Surrogate-model predictions

cubic tin telluride (111) with a tetragonal NbRu (101) overlayer by ML-r2SCAN+rVV10 (remark: this method failed a lab check: work of separation) => work of separation 2.14 J/m²
cubic silver molybdate (111) with a trigonal platinum diselenide (0001) overlayer by ML-r2SCAN+rVV10 (remark: this method failed a lab check: work of separation) => work of separation 0.52 J/m²